ML-r²SCAN+rVV10 gives Co(0001)/CaCO₃(101̄4) (remark: this method failed a lab check) a W_sep of 0.71 J m-2.
ML-r²SCAN+rVV10 gives Bi(0001)/Sr-terminated SrZrO₃(101) (remark: this method failed a lab check) a W_sep of 0.37 J m-2.
ML-r²SCAN+rVV10 predicts that Pd(001) on WB(110) (α-MoB structure) (remark: this method failed a lab check) has a W_sep of 4.09 J m-2.
ML-r²SCAN+rVV10 gives Mg(0001)/β-gallia-type Al₂O₃(100) (remark: this method failed a lab check) a W_sep of 0.29 J m-2.
ML-r²SCAN+rVV10 predicts that Cd(0001)/CaF₂(110) (remark: this method failed a lab check) has a W_sep of 0.41 J m-2.
ML-r²SCAN+rVV10 predicts that Al(001)/YF₃(010) (remark: this method failed a lab check) has a W_sep of 0.23 J m-2.
ML-r²SCAN+rVV10 predicts that CuZn(110)/Ti-terminated TiB₂(0001) (remark: this method failed a lab check) has a W_sep of 4.19 J m-2.
ML-r²SCAN+rVV10 predicts that In(101) on BaO(110) (rock salt structure) (remark: this method failed a lab check) has a W_sep of 1.11 J m-2.
ML-r²SCAN+rVV10 gives Ga(010)/SrF₂(111) (remark: this method failed a lab check) a W_sep of 0.32 J m-2.
ML-r²SCAN+rVV10 gives TiN(001) on CaWO4(001) (scheelite structure) (remark: this method failed a lab check) a W_sep of 0.75 J m-2.
ML-r²SCAN+rVV10 gives Ce(001)/PdSi(011) (remark: this method failed a lab check) a W_sep of 3.10 J m-2.
ML-r²SCAN+rVV10 gives Os(0001)/Ni₂Si(210) (remark: this method failed a lab check) a W_sep of 4.68 J m-2.
ML-r²SCAN+rVV10 gives Li(110)/TaC(001) (remark: this method failed a lab check) a W_sep of 1.81 J m-2.
ML-r²SCAN+rVV10 predicts that Ni(001)/Mo₅Si₃(101) (remark: this method failed a lab check) has a W_sep of 4.63 J m-2.
ML-r²SCAN+rVV10 gives Zn(0001)/TiN(110) (remark: this method failed a lab check) a W_sep of 2.18 J m-2.
ML-r²SCAN+rVV10 predicts that TiN(001) on TiSi2(001) (C49 structure) (remark: this method failed a lab check) has a W_sep of 1.74 J m-2.
ML-r²SCAN+rVV10 predicts that AgMg(110)/corundum-type Ga₂O₃(112̄0) (remark: this method failed a lab check) has a W_sep of 1.72 J m-2.
ML-r²SCAN+rVV10 predicts that Sn(100)/TiSi(110) (remark: this method failed a lab check) has a W_sep of 1.50 J m-2.
ML-r²SCAN+rVV10 gives AgMg(110) on Mo5Si3(101) (W5Si3 structure) (remark: this method failed a lab check) a W_sep of 2.52 J m-2.
ML-r²SCAN+rVV10 predicts that Ir(001)/NiSi₂(110) (remark: this method failed a lab check) has a W_sep of 5.04 J m-2.
ML-r²SCAN+rVV10 gives Pb(001)/diamond-type C(110) (remark: this method failed a lab check) a W_sep of 1.89 J m-2.
ML-r²SCAN+rVV10 predicts that Cu(001) on PdSi(011) (MnP structure) (remark: this method failed a lab check) has a W_sep of 2.88 J m-2.
ML-r²SCAN+rVV10 gives Os(0001) on MoSi2(001) (molybdenum disilicide structure) (remark: this method failed a lab check) a W_sep of 4.83 J m-2.
ML-r²SCAN+rVV10 predicts that Mo(110) on V-ended V3Si(111) (A15 structure) (remark: this method failed a lab check) has a W_sep of 4.65 J m-2.